Output of a DFT surrogate

When tetragonal CdHgY₂B₂N₂ (space group P4̄m2) is calculated with ML-DFT (r2SCAN), the states at Fermi level is 0.216 per eV per atom.
We ran ML-r2SCAN+rVV10 shifted to the HSE06 gap on rhombohedral Pb₄TlLi₂Na₅Br₁₂Cl₄ (space group R3) and found that its refractive index at 589 nm is 2.04.
We ran ML-DFT (r2SCAN) on the orthorhombic Nd₄As₂O₃S₆ (010) surface (space group Iba2) and found that its filled surface states above valence top is 0.177 eV.
We ran ML-DFT (r2SCAN) on tetragonal Ag₄TiCa₂Ge₃ (space group P4̄m2) and found that its unscreened plasma energy of free electrons is 2.74 eV.